# A fitted model's guesses for known or invented materials (not calculations)

With ML-r2SCAN+rVV10 with HSE06 band edges, we obtain for the tetragonal yttrium disilicide (001)/tetragonal Ca4Bi2O(001) contact (remark: this method failed a lab check) an electron barrier of 1.05 eV.

Calculations on the tetragonal niobium phosphide (001)/orthorhombic SrSi6N8(100) contact with ML-r2SCAN+rVV10 with HSE06 band edges (remark: this method failed a lab check) yield an electron barrier of 1.79 eV.